Properties predicted by machine learning for possibly hypothetical materials:

When Ga7Sn4Pd8Rh8 in R-3m is calculated with ML-r²SCAN, the bulk modulus is 175 GPa.
When K3PaU2As6 in C2/m, #12 is calculated with ML-HSE06, the estimated band gap is 1.42 eV.
When YGa2Si2 in P-3m1, #164 is calculated with ML-r²SCAN, the resistivity at 300 K is 18.8 μΩ cm.
We ran ML-HSE06 on La2BiNiO6 in P1, #1 and found that its estimated band gap is 1.12 eV.
We ran ML-HSE06 on Zn2Pd5 in P63/mmc, #194 and found that its estimated band gap is 0.00 eV.
We ran ML-r²SCAN on a neutral C vacancy in V2Pt2C in R-3m (C-rich) and found that its formation energy is 1.39 eV.
When a germanium substitutional on arsenic in InSb3As7P18 in P-1, #2 (growth conditions most conducive to defect formation) is calculated with ML-r2SCAN with HSE06 band edges (remark: further charges may be stable), the formation energy with Fermi level in mid gap is 0.44 eV.
We ran ML-r²SCAN on Rb6LuBiB4O12 in P-3m1 and found that its bulk modulus is 56 GPa.